Estimates for ideal, clean interfaces

| Compound | Method | Remark | W_sep [J m-2] |
|---|---|---|---|
| Ce(111) on IrO2(101) (rutile structure) | ML-estimated r2SCAN+rVV10 | this method has passed no lab check, and failed one on pairs that react | 5.58 |
| cubic HfO2(111) covered by RuSb2(010) | ML-estimated r2SCAN+rVV10 | - | 0.45 |
| ZnCN2(110) covered by Ti2GaC(0001) | ML-estimated r2SCAN+rVV10 | this method failed a lab check: work of separation | 2.48 |
| MgAl2C2(10-11) covered by Cu(100) | ML-estimated r2SCAN+rVV10 | this method failed a lab check: work of separation | 2.01 |
| WSe2(0001) covered by YCo5(0001) | ML-estimated r2SCAN+rVV10 | this method failed a lab check: work of separation | 1.35 |
| Cu3TaSe4(100) covered by YMg(100) | ML-estimated r2SCAN+rVV10 | this method failed a lab check: work of separation | 2.06 |
| tetragonal ZrO2(101) covered by Pt3Ge2(001) | ML-estimated r2SCAN+rVV10 | this method failed a lab check: work of separation | 0.65 |
| Pnma BaI2(101) on Pnma Sr3GeO(100) | ML-estimated r2SCAN+rVV10 | - | 0.76 |
| Mo(110) on BeO(10−10) (wurtzite structure) | ML-estimated r2SCAN+rVV10 | this method failed a lab check: a work of adhesion's change between two substrates | 1.14 |
| Nb4AlC3(0001) covered by NdPt2(110) | ML-estimated r2SCAN+rVV10 | - | 3.98 |
| P-3m1 SrMg2N2(0001) on Pnma SnSe(100) | ML-estimated r2SCAN+rVV10 | - | 0.63 |
| P63/mmc Mg(10-10) on P63/mmc Ti2GaC(10-10) | ML-estimated r2SCAN+rVV10 | - | 1.65 |